Within ML-r2SCAN with HSE06's shift, melt-quenched amorphous Al2O3-HfO2-B2O3 (molar ratio 31.7:56.1:12.2) (remark: a learned potential made the glass; this method failed a lab check) is found to have an estimated Tauc band gap of 5.9 eV.
HfS2 monolayer in contact with Rh(111) was studied in ML-r2SCAN+rVV10 with HSE06 band edges (remark: this method failed a lab check), where its n-SBH equals 0.6 eV.
Within ML-r2SCAN+rVV10, P63/mcm Ti5Si3(10-10) on C2/c LaNbO4(010) (remark: this method failed a lab check) is found to have a work of separation per unit area of 2.2 J/m2.
Within ML-r2SCAN meta-GGA, Sr3Au4Zn2 intermetallic (space group C2/m, no. 12) is found to have an estimated E_gap of 0.0 eV.
ScCuFe intermetallic (space group P63/mmc, no. 194) was studied in ML-r2SCAN meta-GGA, where its ΔH_f equals 0.0 eV/atom.
Within ML-r2SCAN+rVV10, P63/mmc Ti3Al(0001) on a P-3m1 Ge2As2Te5(0001) substrate (remark: this method failed a lab check) is found to have a work of separation per unit area of 1.9 J/m2.
delta-vanadyl phosphate was studied in ML-r2SCAN meta-GGA, where its isotropic average of the lattice thermal conductivity tensor at room temperature without isotopic disorder (phonon Boltzmann equation, r2SCAN meta-GGA) equals 7 W/(m·K).
CoIr3Pt intermetallic (space group Pnc2, no. 30) was studied in ML-r2SCAN meta-GGA, where its Drude plasma frequency equals 4.3 eV.
Within ML-HSE06 hybrid DFT, Cu2Sm2RbKO6 (space group C2/m, no. 12) is found to have an optical permittivity ε_opt of 3.9.
Within ML-r2SCAN meta-GGA, amorphous SiO2/HfO2 with a mixed-oxide dipole layer (75% La, 25% Ti) (remark: a learned potential made the glass; this method failed a lab check; the HfO2 is largely crystalline) is found to have a gate threshold voltage shift of -0.50 V.
Within ML-DD-RSH-CAM, the F_O defect in titanium dioxide (space group C2/m, no. 12) (remark: further charges may be stable) is found to have a charge-state transition level (0/+) referenced to the VBM of 4.4 eV.
Within ML-r2SCAN meta-GGA, the lutetium vanadium germanide Lu2V3Ge4 (space group Pnma, no. 62) is found to have a Drude plasma frequency of 1.3 eV.
Within ML-r2SCAN meta-GGA, the magnesium tin lead oxide Mg3Sn2Pb15O20 (space group Pm-3m, no. 221) is found to have a bulk modulus B of 61 GPa.
Within ML-r2SCAN meta-GGA, the cesium silver sulfide Cs3AgS2 (space group R-3c, no. 167) is found to have an ε_elec from r2SCAN of 3.4.
TlScO2 (space group P-4m2) was studied in ML-r2SCAN meta-GGA, where its isotropic average of the lattice thermal conductivity tensor at room temperature without isotopic disorder (phonon Boltzmann equation, r2SCAN meta-GGA) equals 4 W/(m·K).
melt-quenched amorphous Te54As33Sb13 was studied in ML-r2SCAN+rVV10 (remark: a learned potential made the glass), where its density equals 5.5 g/cc.